ML estimates for real and hypothetical materials (not simulated directly)

When a Si3Re gate electrode on HfSiO4 is calculated with ML-r2SCAN meta-GGA (remark: a learned potential made the glass), the work of adhesion W_ad for rigid separation is 0.9 J m-2.
When a WIr gate electrode on HfO2 is calculated with ML-r2SCAN meta-GGA (remark: a learned potential made the glass), the work of adhesion W_ad for rigid separation is 2.8 J m-2.
We ran ML-r2SCAN meta-GGA on LuSn on amorphous SiO2 (remark: a learned potential made the glass) and found that its work of adhesion W_ad for rigid separation is 1.3 J m-2.
We ran ML-r2SCAN meta-GGA on a Ru3Zr gate electrode on Al2O3 (remark: a learned potential made the glass) and found that its work of adhesion W_ad for rigid separation is 2.5 J m-2.
When crystalline MoTi on amorphous ZrO2 with 4.5 O/nm² between them is calculated with ML-r2SCAN meta-GGA (remark: a learned potential made the glass), the work of adhesion W_ad for rigid separation is 3.8 J m-2.
When a Ru3Si gate electrode on SiO2 is calculated with ML-r2SCAN meta-GGA (remark: a learned potential made the glass), the work of adhesion W_ad for rigid separation is 0.7 J m-2.
We ran ML-r2SCAN meta-GGA on a CaSr gate electrode on ZrO2, with 7 interfacial O atoms per nm² (remark: a learned potential made the glass) and found that its work of adhesion W_ad for rigid separation is 3.5 J m-2.
We ran ML-r2SCAN meta-GGA on HfY on amorphous HfSiO4 (remark: a learned potential made the glass) and found that its work of adhesion W_ad for rigid separation is 2.9 J m-2.
When a Zn3Mo gate electrode on ZrO2, with 4.5 interfacial O atoms per nm² is calculated with ML-r2SCAN meta-GGA (remark: a learned potential made the glass), the work of adhesion W_ad for rigid separation is 2.6 J m-2.
When a Pb3Ta gate electrode on HfO2 is calculated with ML-r2SCAN meta-GGA (remark: a learned potential made the glass), the work of adhesion W_ad for rigid separation is 0.3 J m-2.
When a NbSb gate electrode on ZrO2, with 2 interfacial O atoms per nm² is calculated with ML-r2SCAN meta-GGA (remark: a learned potential made the glass), the work of adhesion W_ad for rigid separation is 1.8 J m-2.
We ran ML-r2SCAN meta-GGA on a TlNi gate electrode on ZrO2 (remark: a learned potential made the glass) and found that its work of adhesion W_ad for rigid separation is 0.3 J m-2.
We ran ML-r2SCAN meta-GGA on a crystalline W3TiC4 gate electrode on Al2O3 (remark: a learned potential made the glass) and found that its work of adhesion W_ad for rigid separation is 1.1 J m-2.
We ran ML-r2SCAN meta-GGA on a CdIn gate electrode on ZrO2 (remark: a learned potential made the glass) and found that its work of adhesion W_ad for rigid separation is 0.5 J m-2.
When a PtTl gate electrode on Al2O3 is calculated with ML-r2SCAN meta-GGA (remark: a learned potential made the glass), the work of adhesion W_ad for rigid separation is 0.3 J m-2.
When a CoIn gate electrode on HfO2, with 7 interfacial O atoms per nm² is calculated with ML-r2SCAN meta-GGA (remark: a learned potential made the glass), the work of adhesion W_ad for rigid separation is 2.3 J m-2.
We ran ML-r2SCAN meta-GGA on a RuCd gate electrode on HfO2 (remark: a learned potential made the glass) and found that its work of adhesion W_ad for rigid separation is 0.6 J m-2.
We ran ML-r2SCAN meta-GGA on a Mo3Sn gate electrode on Al2O3, with 2 interfacial O atoms per nm² (remark: a learned potential made the glass) and found that its work of adhesion W_ad for rigid separation is 1.4 J m-2.
When an Ir3Be gate electrode on Al2O3 is calculated with ML-r2SCAN meta-GGA (remark: a learned potential made the glass), the work of adhesion W_ad for rigid separation is 2.1 J m-2.
We ran ML-r2SCAN meta-GGA on a CoNi gate electrode on SiO2 (remark: a learned potential made the glass) and found that its work of adhesion W_ad for rigid separation is 0.8 J m-2.
When an Ir3Mn gate electrode on Al2O3 is calculated with ML-r2SCAN meta-GGA (remark: a learned potential made the glass), the work of adhesion W_ad for rigid separation is 1.6 J m-2.
We ran ML-r2SCAN meta-GGA on Nb3Zr on amorphous Al2O3 with 2 O/nm² between them (remark: a learned potential made the glass) and found that its work of adhesion W_ad for rigid separation is 2.9 J m-2.
When a crystalline Ca3ZrN4 gate electrode on Al2O3, with 4.5 interfacial O atoms per nm² is calculated with ML-r2SCAN meta-GGA (remark: a learned potential made the glass), the work of adhesion W_ad for rigid separation is 2.9 J m-2.
When Hf3La on amorphous HfO2 with 7 O/nm² between them is calculated with ML-r2SCAN meta-GGA (remark: a learned potential made the glass), the work of adhesion W_ad for rigid separation is 3.1 J m-2.
When an Ir3Mo gate electrode on HfSiO4 is calculated with ML-r2SCAN meta-GGA (remark: a learned potential made the glass), the work of adhesion W_ad for rigid separation is 1.3 J m-2.
We ran ML-r2SCAN meta-GGA on a Pt3Mg gate electrode on Al2O3, with 7 interfacial O atoms per nm² (remark: a learned potential made the glass) and found that its work of adhesion W_ad for rigid separation is 2.7 J m-2.
When an InAg gate electrode on Al2O3 is calculated with ML-r2SCAN meta-GGA (remark: a learned potential made the glass), the work of adhesion W_ad for rigid separation is 0.4 J m-2.
We ran ML-r2SCAN meta-GGA on a largely disordered Ru3Sr gate electrode on ZrO2, with 7 interfacial O atoms per nm² (remark: a learned potential made the glass) and found that its work of adhesion W_ad for rigid separation is 3.2 J m-2.
We ran ML-r2SCAN meta-GGA on a crystalline MoTcC2 gate electrode on HfO2, with 2 interfacial O atoms per nm² (remark: a learned potential made the glass) and found that its work of adhesion W_ad for rigid separation is 2.6 J m-2.
We ran ML-r2SCAN meta-GGA on YPd on amorphous ZrO2 with 2 O/nm² between them (remark: a learned potential made the glass) and found that its work of adhesion W_ad for rigid separation is 3.9 J m-2.
When a ScSr gate electrode on HfO2 is calculated with ML-r2SCAN meta-GGA (remark: a learned potential made the glass), the work of adhesion W_ad for rigid separation is 3.0 J m-2.